Estimates from a network trained on simulations for materials that may not exist.

When Pm-3m TaIr3(100) on R-3c Al2O3(0001), fit 3 is calculated with ML-r2SCAN+rVV10 with HSE06 band edges (remark: this method failed a lab check), the electron barrier is 3.98 eV.

When a tetragonal CoPt(001) contact on tetragonal strontium disulfide (001) is calculated with ML-r2SCAN+rVV10 with HSE06 band edges (remark: this method failed a lab check), the electron barrier is 1.97 eV.

When a tetragonal hafnium dihydride (101) contact on orthorhombic barium zinc oxysulfide (010) is calculated with ML-r2SCAN+rVV10 with HSE06 band edges (remark: this method failed a lab check), the electron barrier is 0.45 eV.

We ran ML-r2SCAN+rVV10 with HSE06 band edges on a cubic MgAu(110) contact on rhombohedral bismuth telluride (0001) (remark: this method failed a lab check) and found that its electron barrier is -0.86 eV.

We ran ML-r2SCAN+rVV10 with HSE06 band edges on a hexagonal NbAu2(10-11) contact on monoclinic lanthanum disilicate (011) (remark: this method failed a lab check) and found that its electron barrier is 3.55 eV.

We ran ML-r2SCAN+rVV10 with HSE06 band edges on a face-centered cubic silver(110) contact on orthorhombic SrCaSn(101), lattice match 3 (remark: this method failed a lab check) and found that its electron barrier is 0.31 eV.

We ran ML-r2SCAN+rVV10 with HSE06 band edges on a hexagonal praseodymium(0001) contact on orthorhombic antimony selenide (100) (remark: this method failed a lab check; 4f levels left out) and found that its electron barrier is 0.38 eV.

We ran ML-r2SCAN+rVV10 with HSE06 band edges on R-3m LiPb(11-20) on R-3m KPrTe2(10-14) (remark: this method failed a lab check; 4f levels left out) and found that its electron barrier is 0.39 eV.

We ran ML-r2SCAN+rVV10 with HSE06 band edges on Fm-3m Au(111) on P4/nmm SnO(001) (remark: this method failed a lab check) and found that its electron barrier is -0.24 eV.

When a L21 Co2FeAl(110) contact on rhombohedral lanthanum aluminate (10-14) is calculated with ML-r2SCAN+rVV10 with HSE06 band edges (remark: this method failed a lab check), the electron barrier is 1.41 eV.

When a cubic SrMg(110) contact on zinc-blende beryllium telluride (110) is calculated with ML-r2SCAN+rVV10 with HSE06 band edges (remark: this method failed a lab check), the electron barrier is 1.03 eV.

When an orthorhombic chrome carbide (001) contact on monoclinic Bi2In4S9(001) is calculated with ML-r2SCAN+rVV10 with HSE06 band edges (remark: this method failed a lab check), the electron barrier is 0.31 eV.